Approximate values: calculated results with some random noise added.

Approximate HSE06 hybrid DFT | N on O's site next to a vacancy of O in rutile GeO2 (P42/mnm) (remark: N_O–v_O(+4) may not be converged) | metastable transition level ε(4+/3+) measured down from the CBM | about 3.9 eV
We consider Te in place of N at the interface of Al0.25Ga0.75N on GaN(0001) (2.85×10¹⁴ per cm²), for which the approximate HSE06 hybrid DFT energy of the N-site substitutional defect in the fourth atomic layer on the GaN side, relative to the primary interface site is 0.03 eV.
The approximate r2SCAN+rVV10 number for the work of separation of Ni$_3$Sn$_4$ (001) on tetragonal HfO$_2$ (100) (remark: this method failed a lab check: work of separation) is 0.90 J/m².
We report the approximate r2SCAN meta-GGA segregation energy from bulk Si for Ga substituting for Ge or Si at the Ge/Si(110) heterointerface (1.59×10¹⁴ cm⁻²) as -0.43 eV.
Density functional theory with approximate r2SCAN+rVV10 with HSE06 band edges puts the E$_c$(InNbO$_4$) - E$_c$(SrF$_2$) for P2/c InNbO4(010) on Fm-3m SrF2(111) at about -2.00 eV.
We report the approximate HSE06 hybrid DFT binding energy E$_b$ for p-type limit, E$_F$ = E$_v$ (isolated defects minus complex) for La on Zr's site next to P on Si's site in ZrSiO4 (I41/amd) as about -0.12 eV.
Within approximate HSE06 hybrid DFT, the segregation energy from bulk Al$_{0.25}$Ga$_{0.75}$As for Ge in place of Al or Ga at the interface of Al0.25Ga0.75As on GaAs(001) (1.56×10¹⁴ per cm²) comes to -0.04 eV.
